According to ML-r2SCAN+rVV10, double perovskite Ca2ScSbO6 has a hole effective mass mh* of 3.8 m_0. At the ML-r2SCAN level, Mg1 S3 Zn2 in Cc (at 300 K) shows a phonon thermal conductivity of the isotopically pure crystal of 15.5 W m-1 K-1. According to ML-r2SCAN+rVV10, Cr(110) deposited on PtSi(111) (MnP type) (remark: this method failed a lab check) has a work of separation of 3.69 J m⁻². According to ML-r2SCAN+rVV10, the Ta2Se/monolayer ZrS3 contact has an unrelaxed separation energy per unit area of 0.35 J m⁻².